Values estimated by a neural network for real and hypothetical materials (not first-principles results).

We ran ML-r2SCAN with HSE06 band edges on carbon at the nitrogen position (C_N) in MgHfN2 (space group I4_1/amd) (growth conditions giving the lowest defect formation energy) (remark: further charges may be stable) and found that its formation energy with Fermi level at valence band top (charge +1) is 1.93 eV.
When a tellurium vacancy defect (Vac_Te) in Zn5Te4Se (space group Imm2) (growth conditions giving the lowest defect formation energy) is calculated with ML-r2SCAN+rVV10 with HSE06 band edges (remark: further charges may be stable), the formation energy with Fermi level at valence band top (charge +1) is 1.84 eV.
We ran ML-r2SCAN+rVV10 with HSE06 band edges on antisite indium on the aluminum sublattice (In_Al) in In2AlAs3 (space group C222_1) (growth conditions giving the lowest defect formation energy) (remark: further charges may be stable) and found that its formation energy with Fermi level at valence band top (charge +1) is 0.47 eV.
We ran ML-r2SCAN+rVV10 with HSE06 band edges on chromium at the magnesium position (Cr_Mg) in MgCaSe2 (space group I-42d) (growth conditions giving the lowest defect formation energy) (remark: further charges may be stable) and found that its formation energy with Fermi level at valence band top (charge +1) is -0.49 eV.
When tellurium at the selenium position (Te_Se) in BaY2BeSe5 (space group I4/mcm) (growth conditions giving the lowest defect formation energy) is calculated with ML-r2SCAN with HSE06 band edges (remark: further charges may be stable), the formation energy with Fermi level at valence band top (charge +1) is 0.40 eV.
When the hydrogen interstitial (H_i) in Mg2SSe (space group I-42d) (growth conditions giving the lowest defect formation energy) is calculated with ML-r2SCAN with HSE06 band edges (remark: further charges may be stable), the formation energy with Fermi level at valence band top (charge +1) is -0.08 eV.
We ran ML-r2SCAN with HSE06 band edges on a titanium vacancy defect (Vac_Ti) in Ra3Ta6Ti4O26 (space group P-62m) (growth conditions giving the lowest defect formation energy) (remark: further charges may be stable) and found that its formation energy with Fermi level at valence band top (charge +1) is 4.56 eV.
When antimony at the tin position (Sb_Sn) in MgSn2O3 (space group Pnma) (growth conditions giving the lowest defect formation energy) is calculated with ML-r2SCAN with HSE06 band edges (remark: further charges may be stable), the formation energy with Fermi level at valence band top (charge +1) is 0.01 eV.
When zirconium at the praseodymium position (Zr_Pr) in Sr6Pr2Ga4O15 (space group C2) (growth conditions giving the lowest defect formation energy) is calculated with ML-r2SCAN with HSE06 band edges (remark: further charges may be stable), the formation energy with Fermi level at valence band top (charge +1) is -2.45 eV.
We ran ML-r2SCAN+rVV10 with HSE06 band edges on the hydrogen interstitial (H_i) in Ag2InAlO4 (space group I-4) (growth conditions giving the lowest defect formation energy) (remark: further charges may be stable) and found that its formation energy with Fermi level at valence band top (charge +1) is -0.49 eV.
We ran ML-r2SCAN with HSE06 band edges on the hydrogen interstitial (H_i) in Ba3(BO3)As (space group P6_3/mmc) (growth conditions giving the lowest defect formation energy) (remark: further charges may be stable) and found that its formation energy with Fermi level at valence band top (charge +1) is 0.16 eV.
We ran ML-r2SCAN with HSE06 band edges on the hydrogen interstitial (H_i) in SrAgP3O9 (space group P2_12_12_1) (growth conditions giving the lowest defect formation energy) (remark: further charges may be stable) and found that its formation energy with Fermi level at valence band top (charge +1) is -0.77 eV.
We ran ML-r2SCAN+rVV10 with HSE06 band edges on titanium at the cadmium position (Ti_Cd) in MgCd7Te8 (space group F-43m) (growth conditions giving the lowest defect formation energy) (remark: further charges may be stable) and found that its formation energy with Fermi level at valence band top (charge +1) is 0.24 eV.
When Co on Sb's site in BaSbO2F (space group Cmcm) (in the growth that favours it most) is calculated with ML-r2SCAN with HSE06 band edges (remark: further charges may be stable), the formation energy with Fermi level at valence band top (charge +1) is 0.68 eV.
When F on O's site in ZrW2O8 (space group P213) (in the growth that favours it most) is calculated with ML-r2SCAN with HSE06 band edges (remark: further charges may be stable), the formation energy with Fermi level at valence band top (charge +1) is -3.01 eV.
When Na on Cd's site in Cd2Si3Sn3Se14 (space group C2/m) (in the growth that favours it most) is calculated with ML-r2SCAN+rVV10 with HSE06 band edges (remark: further charges may be stable), the formation energy with Fermi level at valence band top (charge +1) is 0.73 eV.